These calculated values have been blurred a little, so none is exact

approximate HSE06 gives the first-neighbour pair formed by Mg substituting for Ga and Sc on the Ga sublattice in wurtzite GaN in P63mc a binding energy (positive if they attract) (Mg_Ga(-1) + Sc_Ga(0) → Mg_Ga–Sc_Ga(-1)) of -0.04 eV.

approximate HSE06 predicts that a complex of Al at the Si position and vanadium at the Si position in 4H-SiC has an Eb for neutral defects (energy cost of separating the pair) of 1.57 eV.

approximate HSE06 predicts that Ca on the Ga sublattice in the first coordination shell of the C-on-O substitution in beta-Ga2O3 has a E(0/-2) − E_VBM of 3.17 eV.

approximate HSE06 predicts that a nearest-neighbor pair of an oxygen interstitial and a H_i interstitial in baddeleyite (ZrO2) has a binding energy of the complex formed via H_i(+1) + O_i(0) → H_i–O_i(+1) of 0.29 eV.

approximate HSE06 gives arsenic in place of one carbon atom paired with an extra, interstitial carbon atom in diamond a binding energy (positive if they attract) (As_C(+1) + C_i(+1) → As_C–C_i(+2)) of 0.59 eV.

approximate r2SCAN predicts that interstitial Mo diffusion in Al2O3 in R-3c (corundum, charge +3, unpaired electrons: 3) (remark: 1 of the search's elastic bands or relaxations gave no result, which could hide a lower path) has an energy barrier for diffusion (excluding formation) (along [0 0 1]) of 4.16 eV.

approximate r2SCAN gives Pd atom at an interstitial site in charge state 0 in ZnTe in F-43m (zinc-blende) a migration barrier (in all three dimensions) of 0.13 eV.

approximate HSE06 predicts that the nearest-neighbour configuration of Ti occupying one Hf site and substitutional Al on the Hf site in polar orthorhombic HfO2 in Pca21 (remark: Al_Hf–Ti_Hf(-8) may not be converged; some electrons of Al_Hf–Ti_Hf(-8) may be the host's own) has a E(-3/-8) − E_VBM of 5.58 eV.

approximate HSE06 gives one Ga atom in place of a host Hf atom paired with one F atom in place of a host O atom at nearest-neighbour distance in HfZrO4 in Pc (an ordered alloy) (remark: the host may rearrange around F_O–Ga_Hf(-2)) a 0/-2 ionization level above the VBM of 4.79 eV.

approximate HSE06 gives a N_O substitution next to a Sr_La substitution in hexagonal La2O3 in P-3m1 (remark: N_O–Sr_La(+6) may not be converged; the host may rearrange around N_O(+7); N_O(+7) may not be converged) a binding energy of the pair in charge state +6 of 0.77 eV.

approximate HSE06 gives N at an O site paired with Zr replacing a Sc atom in cubic Sc2O3 a (+3/+2) level measured from the valence band maximum of 1.43 eV.

approximate HSE06 predicts that C on B's site next to O on N's site in h-BN in P63/mmc has a reaction energy gain for C_B(0) + O_N(0) → C_B–O_N(0) of 1.76 eV.

approximate HSE06 predicts that the nearest-neighbour pair of Sb occupying one Si site and the N_i defect in diamond cubic Si in Fd-3m has a binding energy (positive if they attract) (Fermi level at mid-gap) of 0.83 eV.

approximate HSE06 predicts that aluminum at a silicon site next to a copper interstitial in quartz (SiO2) in P3221 has a complex binding energy for total charge +1 of 2.52 eV.

approximate HSE06 predicts that a nearest-neighbor pair of the Ti vacancy and a F_O substitution in anatase (TiO2) (remark: the host may rearrange around F_O–v_Ti(+1); the host may rearrange around v_Ti(0)) has a reaction energy gain for F_O(+1) + v_Ti(0) → F_O–v_Ti(+1) of 0.26 eV.

approximate r2SCAN predicts that Ni_i [+1] in InP (zinc-blende, unpaired electrons: 1) has a diffusion barrier (in all three dimensions) of 1.07 eV.